Estimated by a model fitted to DFT

compound  symmetry  system  theory  result
zinc-blende CdTe  -  He_int in charge state 0  ML-predicted HSE06  migration barrier 0.54 eV
InGaAs2  P-4m2  +2 state of He atom at an interstitial site, ordered zinc-blende  ML-estimated r2SCAN  migration enthalpy 0.66 eV
HfO2  -  diffusing Co interstitials in charge state +3, monoclinic  surrogate HSE06  kinetic barrier to long-range diffusion 3.54 eV
rutile GeO2  -  +2 state of Co(i)  ML-predicted HSE06  diffusion barrier 0.66 eV
Y2O3  -  Cl_O-V_O pair [+3], bixbyite  estimated r2SCAN  migration barrier 1.81 eV
3C-SiC  F-43m, no. 216  vanadium interstitial migration, q = 0  ML-DFT-r2SCAN  migration barrier 2.27 eV
TiC  -  Sn(Ti) diffusing via V(Ti), rock-salt  ML-r2SCAN  migration energy 5.26 eV
ZnSe  -  S_Se bound to a nearest-neighbour Se vacancy carrying total charge +2, zinc-blende  estimated r2SCAN  diffusion barrier 1.53 eV
Si  Fd-3m  interstitial Ag atoms in charge state 0, diamond-cubic  surrogate r2SCAN  migration energy 0.35 eV
ZrSiO4  I41/amd  Ge migration by the interstitial mechanism, zircon-type, charge 0  ML-HSE06  activation energy for migration 0.44 eV
BeO  -  +1 state of Ga interstitial, wurtzite  ML-predicted HSE06  migration barrier 0.94 eV
cubic BN  -  vacancy-mediated Br_N (V_N partner), q = +3  estimated r2SCAN  energy barrier for diffusion (excluding formation) 7.22 eV
TiO2  I41/amd  +3 state of Re(i), anatase  estimated HSE06  migration energy 1.84 eV
AlN  P63mc  vacancy-mediated phosphorus diffusion, wurtzite, on N's site, paired with a vacancy of N, charge +3  ML-predicted HSE06  hopping barrier for long-range diffusion 3.28 eV
Si2N2O  Cmc21  interstitial iron diffusion, orthorhombic, charge +1  estimated r2SCAN  migration barrier 0.41 eV
Ir  -  interstitial F, fcc  ML-r2SCAN  energy barrier for diffusion (excluding formation) 1.23 eV
ZnS  F-43m  interstitial Ta with charge +2, zinc-blende  estimated r2SCAN  migration energy 1.22 eV
bulk 2H-WSe2  -  Nb atom at an interstitial site carrying total charge +1  ML-r2SCAN  migration barrier 1.54 eV
ZrN  -  B interstitial, rock-salt  surrogate r2SCAN  activation energy for migration 1.72 eV
TaN  -  Na(Ta) diffusing via V(Ta), WC-type  estimated r2SCAN  kinetic barrier to long-range diffusion 3.52 eV
BAs  F-43m  Cu in interstitial configuration, q = -1, zinc-blende  estimated r2SCAN  migration barrier 1.19 eV
rutile SnO2  -  interstitial Ta atom carrying total charge +4  ML-predicted r2SCAN  energy barrier for diffusion (excluding formation) 1.26 eV
diamond  -  diffusing Ag interstitials carrying total charge -1  ML-estimated r2SCAN  migration enthalpy 5.07 eV
LaAlO3  -  interstitial Pd atoms with charge +2, rhombohedral  ML-r2SCAN  rate-limiting migration barrier 2.19 eV